Predictions of a model fitted to DFT for materials that may not exist

## SrZnAsF [P4/nmm], Pd_Zn
ML-r2SCAN with HSE06 band edges results
remark: further charges may be stable
(0/−1) CTL above the VBM: 0.48 eV

## NbTiOx glass (Nb:Ti = 67:33)
ML-r2SCAN with HSE06's shift results
remark: a learned potential made the glass; this method failed a lab check
predicted Tauc gap: 4.10 eV